About these data: all values are estimated by a machine-learned model of the named method and are neither calculated nor measured. Some random noise has been added.

With exchange and correlation described by ML-estimated hybrid DFT (HSE06), the total complex binding energy (summed formation energies of the neutral constituents minus that of the neutral cluster) for a cluster of one B and three C substituted next to a vacancy in diamond cubic Si (Fd-3m) is 2.2 eV.
The vacancy-dopant cluster binding energy (amount by which the neutral cluster lies below all its isolated neutral parts) obtained with ML-estimated hybrid DFT (HSE06) for the vacancy-centred CGe3V cluster in diamond cubic elemental silicon is 1.9 eV.
The ML-estimated hybrid DFT (HSE06) binding energy (neutral pair from neutral constituents, > 0 is attractive) for Sb on Si's site next to W on Ge's site in zinc-blende SiGe (F-43m, an ordered alloy) is about 1.40 eV.
With exchange and correlation described by ML-estimated hybrid DFT (HSE06), the association energy (energy released on pairing) for neutral pair from neutral constituents for a vacancy of Si next to Zr on Ge's site in zinc-blende SiGe (F-43m, an ordered alloy) is about 2.9 eV.
Here the binding energy (positive means attraction) for neutral pair from neutral constituents for Nb on Ge's site next to Pd on Ge's site in zinc-blende SiGe (F-43m, an ordered alloy) is given by ML-estimated hybrid DFT (HSE06) as about 2.03 eV.
For Zr at an interstitial site added to a complex of one vacancy and four In on adjoining lattice sites in diamond cubic silicon, the interstitial detachment energy (cost of moving the added interstitial far from the cluster, all species neutral) expected from ML-estimated hybrid DFT (HSE06) is 1.0 eV.
Within the ML-estimated hybrid DFT (HSE06) approximation, the binding energy of the complex for neutral pair from neutral constituents (energy released on pairing) for H on Si's site next to Sc on Si's site in diamond cubic Si (Fd-3m) takes the value 3.2 eV.
The ML-estimated hybrid DFT (HSE06) value of the binding energy (positive if they attract) (between neutral defects) for interstitial Al next to interstitial Cu in diamond cubic Si (Fd-3m) is about 0.68 eV.
Estimated binding energy (neutral defects, positive means attraction) for the (Ca(Ge)–Cu(i)) defect complex in germanium (ML-estimated hybrid DFT (HSE06)): about 2.40 eV.
ML-estimated hybrid DFT (HSE06) | the defect in diamond cubic Si (Fd-3m) made by adding an interstitial Ta atom to a single Be4V defect | interstitial binding energy (relative to the existing neutral cluster and a distant neutral interstitial, positive if bound) | 2.9 eV
The ML-estimated hybrid DFT (HSE06) prediction for the pair binding energy (> 0 is attractive) for neutral pair from neutral constituents of Cd on Ge's site next to In on Ge's site in zinc-blende SiGe (F-43m, an ordered alloy) is 0.6 eV.
Here the complex binding energy for neutral pair from neutral constituents (positive means attraction) for Pt on Si's site next to W on Ge's site in zinc-blende SiGe (F-43m, an ordered alloy) is given by ML-estimated hybrid DFT (HSE06) as 0.7 eV.
